Calculated results with some random noise added

CSi in P6_3mc, diffusion of silicon-site boron via silicon vacancies, 4H, -2 charge state, unpaired electrons: 3 by approximate r²SCAN → migration barrier (within the (0 0 1) plane) 3.12 eV
baddeleyite-type HfO2, complex of substitutional zirconium on the hafnium site and a vacant hafnium site by approximate HSE (remark: the host may rearrange around Zr_Hf–v_Hf(+1); a lower state of Zr_Hf–v_Hf(+1) may be missing; the host may rearrange around Zr_Hf–v_Hf(0)) → transition level below conduction band (+1/0) 4.95 eV
m-O2Zr, complex of substitutional tantalum on the zirconium site and the hydrogen interstitial by approximate HSE → binding energy (positive if they attract) (Ta_Zr(+1) + H_i(-1) → Ta_Zr–H_i(0)) 0.32 eV
wurtzite GaN in P6_3mc, complex of substitutional iron on the gallium site and substitutional tin on the gallium site by approximate HSE → binding energy (positive if they attract) (between neutral defects) 0.89 eV
O2Ti in I4_1/amd, diffusion of titanium-site magnesium via titanium vacancies, anatase, -6 charge state by approximate r²SCAN (remark: The guest and the vacancy have formal charges of one sign, so they may repel, and be kept together only by the definition) → migration barrier (along [0 1 0]) 2.31 eV
alpha-Al2O3 in R-3c, Ca on Al's site next to Mg on Al's site by approximate HSE → transition level above valence band (0/-1) 1.14 eV
O3Y2 in Ia-3, H_i migration, bixbyite, -1 charge state by approximate HSE (remark: The lowest form's or the saddle's largest moves, in the smaller cell and then in HSE06, add up to over 0.8 Å, so HSE06's value is less sure) → migration barrier (in all three dimensions) 1.97 eV
Co in P6_3/mmc, diffusion of cobalt-site tungsten via cobalt vacancies, hcp by approximate r²SCAN → migration barrier (in all three dimensions) 1.28 eV
rhombohedral perovskite AlLaO3, complex of substitutional hafnium on the aluminum site and substitutional hafnium on the aluminum site by approximate HSE (remark: the host may rearrange around Hf_Al–Hf_Al(0)) → binding energy (positive if they attract) (between neutral defects) 0.76 eV
beta-Si3N4 in P63/m, vacancy of N next to interstitial H by approximate HSE (remark: the host may rearrange around v_N–H_i(0)) → transition level above valence band (0/-2) 3.98 eV
ordered Hf0.5Zr0.5O2 in Pc, substitutional tantalum on the hafnium site, ordered alloy phase by approximate HSE → transition level above valence band (0/-1) 5.43 eV
alpha-quartz O2Si, complex of substitutional nitrogen on the oxygen site and substitutional zirconium on the silicon site by approximate HSE → binding energy (positive if they attract) (N_O(+1) + Zr_Si(0) + h⁺ → N_O–Zr_Si(+2)) 1.42 eV
CuAu-type In0.5Ga0.5As, complex of substitutional silicon on the indium site and a vacant indium site, ordered alloy phase by approximate HSE → transition level above valence band (-1/-2) 0.43 eV
β-Ga2O3 in C2/m, Be on Ga's site by approximate HSE → transition level below conduction band (0/-1) 3.27 eV
zinc-blende GaAs in F-43m, As on Ga's site next to interstitial H by approximate HSE → transition level above valence band (+1/-1) 0.8 eV
zircon-type O4SiZr, complex of substitutional aluminum on the silicon site and substitutional phosphorus on the silicon site by approximate HSE → binding energy (positive if they attract) (Al_Si(-1) + P_Si(+1) → Al_Si–P_Si(0)) 0.23 eV